Values estimated by a neural network for materials that may not exist (not calculations).

- La0.5Bi0.5ScO3/Ba0.5Sr0.5TiO3 heterojunction, pseudomorphic on CaHfO3(001): an ML model of a dielectric-dependent hybrid with spin–orbit coupling (remark: this method failed a lab check) conduction band discontinuity ΔEc (positive if higher in the second layer) -1.19 eV
- La0.5Bi0.5InO3/PbTiO3 heterojunction, pseudomorphic on BaSnO3(001): an ML model of a dielectric-dependent hybrid with spin–orbit coupling (remark: this method failed a lab check) conduction band discontinuity ΔEc (positive if higher in the second layer) -1.28 eV
- YAl0.5In0.5O3/PbHf0.25Ti0.75O3 heterojunction, pseudomorphic on LSAT(001): an ML model of a dielectric-dependent hybrid with spin–orbit coupling (remark: this method failed a lab check) conduction band discontinuity ΔEc (positive if higher in the second layer) -2.71 eV
- β-(In0.125Ga0.875)2O3/β-(In0.25Ga0.75)2O3 heterojunction, pseudomorphic on β-Al0.75In0.25GaO3(010): an ML model of a dielectric-dependent hybrid with spin–orbit coupling (remark: this method failed a lab check) conduction band discontinuity ΔEc (positive if higher in the second layer) -0.26 eV
- PbSn0.5Ti0.5O3/AgTaO3 on SrHf0.5Ge0.5O3(001): an ML model of a dielectric-dependent hybrid with spin–orbit coupling (remark: this method failed a lab check) conduction band discontinuity ΔEc (positive if higher in the second layer) -0.06 eV
- LaGaO3/BaTiO3 heterojunction, pseudomorphic on LaAlO3(001): an ML model of a dielectric-dependent hybrid with spin–orbit coupling (remark: this method failed a lab check) conduction band discontinuity ΔEc (positive if higher in the second layer) -2.17 eV
- β-Al1.25In0.5Ga0.25O3/β-(Al0.75In0.25)2O3 heterojunction, pseudomorphic on β-Al1.25In0.5Ga0.25O3(001): an ML model of a dielectric-dependent hybrid with spin–orbit coupling (remark: this method failed a lab check) conduction band discontinuity ΔEc (positive if higher in the second layer) 0.36 eV
- CaZr0.5Ge0.5O3/PbTiO3 heterojunction, pseudomorphic on K0.5Ag0.5Ta0.75Sb0.25O3(001): an ML model of a dielectric-dependent hybrid with spin–orbit coupling (remark: this method failed a lab check) conduction band discontinuity ΔEc (positive if higher in the second layer) -2.43 eV
- La0.5Y0.5Al0.5Sc0.5O3/Sr0.5Pb0.5TiO3 heterojunction, pseudomorphic on La0.5Y0.5Al0.5Sc0.5O3(001): an ML model of a dielectric-dependent hybrid with spin–orbit coupling (remark: this method failed a lab check) conduction band discontinuity ΔEc (positive if higher in the second layer) -2.92 eV
- SrZr0.5Sn0.5O3/YScO3 on Ba0.5Ca0.5ZrO3(001): an ML model of a dielectric-dependent hybrid with spin–orbit coupling (remark: this method failed a lab check) conduction band discontinuity ΔEc (positive if higher in the second layer) 0.30 eV
- SrZr0.25Ge0.75O3/NaTa0.5Nb0.5O3 on NaTa0.5Nb0.5O3(001): an ML model of a dielectric-dependent hybrid with spin–orbit coupling (remark: this method failed a lab check) conduction band discontinuity ΔEc (positive if higher in the second layer) -1.10 eV
- β-(Al0.25Ga0.75)2O3/β-Al0.25In0.25Ga1.5O3 heterojunction, pseudomorphic on β-In0.25Ga1.75O3(010): an ML model of a dielectric-dependent hybrid with spin–orbit coupling (remark: this method failed a lab check) conduction band discontinuity ΔEc (positive if higher in the second layer) -0.42 eV